Values estimated by a neural network for materials that may not exist (not simulated directly):

Compound & Space group & Theory & Remark & Result \\
\hline
ScB4 (221) & P4/mbm & ML-r2SCAN meta-GGA & - & work function φ 4.12 eV \\
junction between In0.625Al0.375As0.625Sb0.375 and InxGa1−xAs (x = 0.375), (001) orientation, at the in-plane lattice constant of InP & - & ML-HSE06 + SOC & this method failed a lab check & valence-band edge of the first layer above that of the second layer 0.30 eV \\
CaPt3Bi & Imma & ML-r2SCAN meta-GGA & - & estimated band gap 0.00 eV \\
Fe3Te4O11 & P-1 & ML-HSE06 hybrid DFT & - & electronic contribution to the dielectric constant 4.35 \\
BiAsO4 & I-4 & ML-r2SCAN+rVV10 & without LO-TO splitting & highest phonon wavenumber at q = 0 (without LO–TO splitting) 832 1/cm \\
amorphous SiO2/HfO2 with an oxide layer of 75% P and 25% W & - & ML-r2SCAN meta-GGA & a learned potential made the glass; this method failed a lab check; the HfO2 is largely crystalline & Vth shift -0.462 V \\
Ag6SbAs7O22 & Immm & ML-r2SCAN meta-GGA & - & estimated band gap 0.10 eV \\
a-Si-Al-Sr-O-N (cation ratio Si:Al:Sr = 70:27:3, N/(N+O) = 0.1) & - & ML-HSE06 hybrid DFT & a learned potential made the glass & estimated band gap including tail states 5.06 eV \\